# Machine-learning estimates for materials that may not exist (not first-principles results)

non-crystalline TeBOxNy (Te:B = 94:6, O:N = 8:92) by ML-r2SCAN+rVV10 (remark: a learned potential made the glass) -> density ρ 4.8 g cm⁻³
CoReO4 [Cmcm], (010) surface by ML-r2SCAN+U+rVV10 -> surface energy per unit area 0.7 J m-2
Bi2CuSbO6 [P2_1/c], (001) surface by ML-r²SCAN -> surface energy per unit area 0.5 J m-2
CeCd(PO4)2 [I-4m2] by ML-r²SCAN -> estimated E_gap 1.6 eV
GaRh [Pm-3m], Rh and Ga on each other's sites, charge: 0 by ML-r²SCAN -> formation energy of a close antisite pair 2.7 eV
Cs2InIrO6 [C2/m] by ML-r²SCAN -> electron effective mass 8 m0
CaHCl (001)/cubic PbTiO3 (110) stack, coincidence cell 2 by ML-r2SCAN+rVV10 with HSE06 band edges -> ΔEv (film relative to the substrate) -0.5 eV
amorphous Si41Sr35Ta24 oxynitride with 32% N by ML-HSE (remark: a learned potential made the glass) -> estimated gap with tail states 3.8 eV
LaNiRuAs2 [P4/nmm] by ML-r²SCAN -> B0 139 GPa
Ag2LuScTe4 [P2/m] by ML-r2SCAN+rVV10 -> modulus of rigidity 20 GPa
LaSbTe3 [R-3], (3-2-12) surface, from the bulk band edges by ML-HSE -> ionization potential (IP) 5.2 eV
ScNi2Al3 [P6/mmm] by ML-r²SCAN -> plasma frequency 4.4 eV
non-crystalline SnMgOxNy (Sn:Mg = 70:30, O:N = 45:55) by ML-r2SCAN+rVV10 (remark: a learned potential made the glass) -> modulus of elasticity 122 GPa
crystalline ZrTaC2 on amorphous HfO2 with 2 O/nm² between them by ML-r²SCAN (remark: a learned potential made the glass; this method failed a lab check) -> effective work function (EWF) 5.0 eV
ZrBi on diamond(111) by ML-r²SCAN -> interface energy E_int 2.9 J m-2
amorphous SiO2/HfO2 with an oxide layer of 50% Al and 50% C, at 3.6×10¹⁴ cations/cm² by ML-r²SCAN (remark: a learned potential made the glass; this method failed a lab check; the HfO2 is largely crystalline) -> shift in threshold voltage -0.09 V
Ge2P2Se6 [R-3], fluorine interstitial defect by an ML model of the study of a defect (r2SCAN+rVV10, against HSE06's band edges) (remark: further charges may be stable) -> formation energy of the defect with the Fermi level at mid-gap, under growth conditions that favour it 0.5 eV
α-LuAlB4, (101) surface by ML-r²SCAN -> vacuum work function 3.8 eV
CuAlPo2 [I-42d] by ML-r2SCAN, quasi-harmonic to first order -> mean linear thermal expansion coefficient at 300 K from r2SCAN 10 ppm/°C
Ba3NiTa2S9 [P-3m1], (01-12) surface by ML-r²SCAN -> ionization potential (IP) 5.4 eV
BaSeS [Cmcm] by ML-HSE -> estimated E_gap 1.8 eV
RhSnP [P2_13] by ML-r²SCAN -> estimated E_gap 0.0 eV
Pd2Si on diamond(001) by ML-r²SCAN -> interface energy E_int 4.6 J m-2
non-crystalline Zn0.68Al0.19Ta0.13O1.29 by ML-r²SCAN (remark: a learned potential made the glass) -> ε(0) 13